triclinic C16H12BrNO [No. 2] by ML-r²SCAN+rVV10 shifted to the HSE06 gap -> direct optical absorption onset E_onset at 10 μm⁻¹ 3.59 eV
Li3Mo6P4S5Br9 [P1] by ML-r²SCAN shifted to the HSE06 gap -> direct optical absorption onset E_onset at 10 μm⁻¹ 2.70 eV
MnAl(BiF4)2 [C2/m] by ML-r²SCAN+U shifted to the HSE06 gap -> direct optical absorption onset E_onset at 10 μm⁻¹ 3.16 eV
trigonal CsKTcF6 [No. 163] by ML-r²SCAN shifted to the HSE06 gap -> direct optical absorption onset E_onset at 10 μm⁻¹ 7.89 eV
orthorhombic Cu3Bi4Se3Br3 [No. 62] by ML-r²SCAN shifted to the HSE06 gap -> direct optical absorption onset E_onset at 10 μm⁻¹ 2.08 eV
Ni3Si2O5(OH)4 [P31m] by ML-r²SCAN+U+rVV10 shifted to the HSE06 gap -> direct optical absorption onset E_onset at 10 μm⁻¹ 6.89 eV
Cs2Cd2PbSe3S [C2/m] by ML-r²SCAN+rVV10 shifted to the HSE06 gap -> direct optical absorption onset E_onset at 10 μm⁻¹ 3.26 eV
tetragonal BaAs2O6 [No. 83] by ML-r²SCAN shifted to the HSE06 gap -> direct optical absorption onset E_onset at 10 μm⁻¹ 6.12 eV
LuAg3F12 [R-3c] by ML-r²SCAN shifted to the HSE06 gap -> direct optical absorption onset E_onset at 10 μm⁻¹ 3.59 eV
orthorhombic CaMnOS [No. 36] by ML-r²SCAN shifted to the HSE06 gap -> direct optical absorption onset E_onset at 10 μm⁻¹ 4.10 eV
monoclinic CrSbOCl9 [No. 14] by ML-r²SCAN+rVV10 shifted to the HSE06 gap -> direct optical absorption onset E_onset at 10 μm⁻¹ 2.89 eV
Cs4PbBr6 [R-3c] by ML-r²SCAN shifted to the HSE06 gap + SOC -> direct optical absorption onset E_onset at 10 μm⁻¹ 4.06 eV
trigonal RbMgScBr6 [No. 163] by ML-r²SCAN+rVV10 shifted to the HSE06 gap -> direct optical absorption onset E_onset at 10 μm⁻¹ 4.81 eV
Mn5Co2SiO12 [R3m] by ML-r²SCAN+U shifted to the HSE06 gap -> direct optical absorption onset E_onset at 10 μm⁻¹ 2.74 eV
orthorhombic NdCrB4 [No. 55] by ML-r²SCAN shifted to the HSE06 gap -> direct optical absorption onset E_onset at 10 μm⁻¹ 1.01 eV
triclinic Ag3(NO3)2(SCN) [No. 2] by ML-r²SCAN shifted to the HSE06 gap -> direct optical absorption onset E_onset at 10 μm⁻¹ 4.13 eV
orthorhombic CuNbF7 [No. 74] by ML-r²SCAN shifted to the HSE06 gap -> direct optical absorption onset E_onset at 10 μm⁻¹ 6.58 eV
cubic GeS2 [No. 205] by ML-r²SCAN+rVV10 shifted to the HSE06 gap -> direct optical absorption onset E_onset at 10 μm⁻¹ 2.51 eV
Ba3Sr3Hf2Th4N12 [I4/m] by ML-r²SCAN shifted to the HSE06 gap -> direct optical absorption onset E_onset at 10 μm⁻¹ 2.84 eV
tetragonal BaEuAg2Te2F2 [No. 99] by ML-r²SCAN shifted to the HSE06 gap -> direct optical absorption onset E_onset at 10 μm⁻¹ 3.42 eV
rhombohedral NaRhOS [No. 160] by ML-r²SCAN shifted to the HSE06 gap -> direct optical absorption onset E_onset at 10 μm⁻¹ 3.00 eV
NiSc2GeO6 [R3] by ML-r²SCAN+U shifted to the HSE06 gap -> direct optical absorption onset E_onset at 10 μm⁻¹ 5.63 eV
trigonal Sr3S2Se [No. 164] by ML-r²SCAN+rVV10 shifted to the HSE06 gap -> direct optical absorption onset E_onset at 10 μm⁻¹ 4.00 eV
monoclinic C15H18ClF2NSe [No. 5] by ML-r²SCAN+rVV10 shifted to the HSE06 gap -> direct optical absorption onset E_onset at 10 μm⁻¹ 4.58 eV
monoclinic Sr2MnHfO6 [No. 12] by ML-r²SCAN+U shifted to the HSE06 gap -> direct optical absorption onset E_onset at 10 μm⁻¹ 4.15 eV
triclinic MoSe3SBr [No. 2] by ML-r²SCAN+rVV10 shifted to the HSE06 gap -> direct optical absorption onset E_onset at 10 μm⁻¹ 2.59 eV
monoclinic Rb5CsI6 [No. 12] by ML-r²SCAN shifted to the HSE06 gap + SOC -> direct optical absorption onset E_onset at 10 μm⁻¹ 5.48 eV
AgBi2GaSe5 [P42nm] by ML-r²SCAN shifted to the HSE06 gap + SOC -> direct optical absorption onset E_onset at 10 μm⁻¹ 1.60 eV
tetragonal KAlTe2 [No. 122] by ML-r²SCAN+rVV10 shifted to the HSE06 gap -> direct optical absorption onset E_onset at 10 μm⁻¹ 3.65 eV
trigonal NaSc(SO4)2 [No. 164] by ML-r²SCAN shifted to the HSE06 gap -> direct optical absorption onset E_onset at 10 μm⁻¹ 6.56 eV
monoclinic Mn12H13NNiS [No. 4] by ML-r²SCAN+rVV10 shifted to the HSE06 gap -> direct optical absorption onset E_onset at 10 μm⁻¹ 2.40 eV
RuAs3O9 [C2/c] by ML-r²SCAN shifted to the HSE06 gap -> direct optical absorption onset E_onset at 10 μm⁻¹ 3.56 eV